- HfCs3F7 in C2/m: ML-r2SCAN hole DOS mass mdh 20.1 m₀
- K2CsRhF6 in R-3c: ML-r2SCAN hole DOS mass mdh 39.0 m₀
- ordered Y2Te2.5S0.5 in Cm: ML-r²SCAN+rVV10 hole DOS mass mdh 0.70 m₀
- Yb2LuH3Cl6 in Pmn21: ML-r²SCAN+rVV10 hole DOS mass mdh 30.0 m₀
- C7H12AgBiO3S in C2: ML-r²SCAN+rVV10 hole DOS mass mdh 4.7 m₀
- C12H17IO3 in P2_1: ML-r2SCAN hole DOS mass mdh 9.2 m₀
- Zr6Cd2O11N2 in Cm: ML-r2SCAN hole DOS mass mdh 7.1 m₀
- ordered Ba2TiSi0.25Sn0.75As3P in C2/c: ML-r²SCAN+rVV10 hole DOS mass mdh 1.75 m₀
- Ba(HSeO3)2 in P21/c: ML-r2SCAN hole DOS mass mdh 6.3 m₀
- SnRb2As2O6 in R-3m: ML-r²SCAN+rVV10 hole DOS mass mdh 13.5 m₀
- AgK5As2 in R-3m: ML-r²SCAN+rVV10 hole DOS mass mdh 8.3 m₀
- LiVO3 in Pnma: ML-r2SCAN hole DOS mass mdh 8.7 m₀
- Rb3ScAs2O8 in P-3m1: ML-r2SCAN hole DOS mass mdh 10.0 m₀
- FrTa3Se6(TeSe3)2 in C2/c: ML-r2SCAN hole DOS mass mdh 3.58 m₀
- CaSb2S6 in C2/c: ML-r²SCAN+rVV10 hole DOS mass mdh 2.05 m₀
- PbCoCa2I6Br2 in C222: ML-r²SCAN+U+rVV10 hole DOS mass mdh 1.34 m₀